In place of calculations or measurements, all entries below give a machine-learned model's estimate of what the named method would yield. Some random noise has been added.

System: the Co(0001)/quartz-type SiO2(0001) interface after the addition of Mn at an areal density of 3.2 nm^-2 (remark: this method failed a lab check: a work of adhesion's change between two substrates); functional: estimated r2SCAN+rVV10; work of separation (relaxed, with the impurity staying on whichever surface gives the lower energy): 0.53 J/m2.
The short answer is that the estimated r2SCAN bulk-to-interface transfer energy (dopant energy at the best interface site minus that in the semiconductor) for an interface between Sc3Si5 and SiGe(001) containing one Sb atom in place of a host Si atom (remark: an idealized interface) is about -1.44 eV.
The binding energy (cost of moving the two defects far apart, all species neutral) obtained with estimated HSE06 for an added C atom on top of the layer in the first coordination shell of an added Ru atom on top of the layer in monolayer MoTe2 is 0.3 eV.
What does estimated HSE06 give for the association energy (energy released on pairing, with all species neutral) of a single Al atom replacing Zr and interstitial Na on neighbouring sites in zircon, ZrSiO4? about 6.1 eV.
The estimated HSE06 number for the binding energy (drop in energy from two distant neutral defects to one neutral pair) of a single Ti adatom and one Ga atom in place of a host W atom on neighbouring sites in monolayer WSe2 is 3.3 eV.
Question: For a single vanadium atom replacing Ge adjacent to one S atom in an interstitial position in SiGe, ordered as zinc blende (the real alloy is random), what is the pair dissociation energy (energy needed to split the neutral pair into isolated neutral defects) in estimated HSE06? Answer: about 2.6 eV.
Modelling an interface holding 11.5 atoms of B per square nanometre between W(110) and SrO-ended SrTiO3(001) (cubic perovskite structure) (remark: not checked against measurements) with estimated r2SCAN, one finds that the interfacial work of separation is about 1.21 J/m2.
System: an interface holding 5.3 F atoms per square nanometre between NiAl(110) and Y-ended aluminium diboride-type YB2(0001) (remark: not checked against measurements); functional: estimated r2SCAN; relaxed separation energy per unit area: 0.6 J/m².
Based on estimated r2SCAN, the interface segregation energy (lowest-energy interface site minus semiconductor bulk site) for an interstitial Cr atom at the ScPt (relaxed from COD 1523662)/Si(111) interface (remark: an idealized interface) is estimated at about -1.8 eV.
Estimated HSE06 predicts the defect-pair binding energy for the H-on-Ge substitution and an interstitial Co atom side by side in SiGe (remark: all defects neutral) to be 3.3 eV.
